ML-r2SCAN+rVV10 gives CsSmBaTe₃ (R3, No. 146) (calculated at 300 K) an isotope-pure lattice thermal conductivity (LTC) of 1.03 W/(m K).
an ML model of a dielectric-dependent hybrid with spin–orbit coupling predicts that the CaZrO₃–Ag₀.₅K₀.₅NbO₃ heterointerface grown on NdScO₃(001) (remark: this method failed a lab check) has a CBO (second layer − the first layer) of -2.65 eV.
ML-r2SCAN+rVV10 with HSE06 band edges gives a hexagonal MoTe₂(0001)/GeSe(100) junction a VBO (film − the substrate) of -0.24 eV.
ML-r2SCAN+rVV10 with HSE06 band edges predicts that the PtSe₂(0001)/Sr₂Ta₂O₇(010) contact (remark: this method failed a lab check) has an n-type Schottky barrier of 1.92 eV.
ML-r2SCAN+U predicts that a (011)-oriented surface of MnSO₃ (P2₁/c, No. 14) (from the bulk band edges) has an ionization energy of 6.45 eV.
ML-HSE06 hybrid DFT gives the (21-34) surface of Ba3MoO6 (R-3) (from the bulk band edges) an ionization energy of 4.96 eV.
ML-r2SCAN+rVV10 with HSE06 band edges predicts that antisite cadmium on the selenium sublattice (Cd_Se) in MgCd₃Se₄ (P-43m, No. 215) (remark: further charges may be stable) has a (+/0) CTL above the VBM of 1.64 eV.
ML-r2SCAN on a learned potential's paths gives O migration by the vacancy mechanism in MgAl2O4 (Fd-3m) (charge: -2, path: the easiest) an Em of 1.06 eV.
ML-r2SCAN meta-GGA predicts that the neutral carbon vacancy (V_C) in C₂₈H₄₆Mn (P-1, No. 2) (in the carbon-rich limit) has an energy of formation of 0.00 eV.
ML-r2SCAN meta-GGA gives CaZn2AsP (I4mm) (remark: without LO-TO splitting) a maximum zone-center phonon frequency (no LO-TO splitting) of 291 cm⁻¹.
ML-r2SCAN+rVV10 predicts that bilayer Ta₂NiSe₆ (remark: this method failed a lab check) has a work of adhesion (Wad) of 0.336 J m-2.
ML-r2SCAN with HSE06 band edges predicts that the oxygen vacancy (V_O) in LiSbO₃ (R-3, No. 148) (defect formation energy minimized over growth conditions) (remark: further charges may be stable) has a formation energy with the Fermi level at midgap of 1.25 eV.
ML-r2SCAN+rVV10 gives BaCaSiO4 (I41/amd) a heat of formation of -3.30 eV atom⁻¹.
ML-r2SCAN+rVV10 predicts that NdZn(111) with a Sn(101) overlayer (remark: this method failed a lab check) has an ideal work of separation (W_sep) of 2.24 J m-2.
ML-r2SCAN meta-GGA gives amorphous titanium lanthanum oxide (Ti₀.₈₄La₀.₁₆O₁.₉₂) (remark: a learned potential made the glass) an εs of 30.8.
ML-HSE06 hybrid DFT predicts that the (100) surface of C6H18MnN4Te3W (P-1) (from the bulk band edges) has an ionization energy of 4.24 eV.
ML-r2SCAN meta-GGA gives a (103)-oriented surface of CaBeGe (P4/nmm, No. 129) a work function of 3.51 eV.
ML-r2SCAN+U+rVV10 predicts that Sr₁₀Mg₁₀Sb₂P₃Cl₂₅ (P2₁/m, No. 11) has a shear modulus of 20.5 GPa.
ML-r2SCAN meta-GGA gives Lu(TeO₃)Cl (Pnma, No. 62) an ε(0) of 9.7.
ML-r2SCAN meta-GGA predicts that a (310)-oriented surface of Zr₄TiTe₄ (I4/m, No. 87) has an E_surf of 0.56 J m-2.
ML-r2SCAN with HSE06 band edges predicts that dysprosium at the yttrium position (Dy_Y) in Y₃ScO₆ (Ia-3, No. 206) (defect formation energy minimized over growth conditions) (remark: further charges may be stable) has a formation energy with the Fermi level at midgap of 0.04 eV.
ML-r2SCAN meta-GGA predicts that a (100)-oriented surface of Cs₄Sc₂BeTe₈ (Ccc2, No. 37) has an E_surf of 0.17 J m-2.
ML-r2SCAN+rVV10 with HSE06 band edges predicts that nickel at the zirconium position (Ni_Zr) in Zr₂SeS₃ (P2₁/m, No. 11) (defect formation energy minimized over growth conditions) (remark: further charges may be stable) has a formation energy with the Fermi level at midgap of 1.92 eV.
ML-PBE0 gives vanadium at the boron position in BN (F-43m, No. 216) (remark: further charges may be stable) a (0/−) CTL above the VBM of 4.82 eV.
ML-r2SCAN+rVV10 gives amorphous zirconium aluminum tantalum hafnium oxide (Al/(Zr+Al+Ta+Hf) = 0.25, Ta/(Zr+Al+Ta+Hf) = 0.06, Hf/(Zr+Al+Ta+Hf) = 0.04) (remark: a learned potential made the glass) a gravimetric density of 5.44 g/cm3.
ML-r2SCAN meta-GGA gives Yb₃Si₅ deposited on O-terminated diamond(001) an interfacial energy of -3.65 J m-2.
ML-r2SCAN+rVV10 predicts that the PtTe/monolayer PdS₂ contact has a rigid work of separation of 0.32 J m-2.
ML-HSE06 hybrid DFT predicts that amorphous S-As-Sb (47 at.% As and 5 at.% Sb, balance S) (remark: a learned potential made the glass) has an estimated band gap excluding tail states of 2.32 eV.
ML-r2SCAN+rVV10 with HSE06 band edges gives the FeCo(110)/MgI₂(0001) contact (remark: this method failed a lab check) an n-type Schottky barrier of 1.18 eV.
ML-r2SCAN+D3 gives amorphous As-Se-Sb (36 at.% Se and 19 at.% Sb, balance As) (remark: a learned potential made the glass) an estimated band gap excluding tail states of 1.36 eV.
ML-r2SCAN+rVV10 predicts that Y₈Sn₄Ge₃Bi₂₄Pd₂₁Au (P1, No. 1) has a Drude plasma frequency of 2.35 eV.
ML-r2SCAN meta-GGA gives SeNi₂B₄ (Immm, No. 71) a shear modulus of 61 GPa.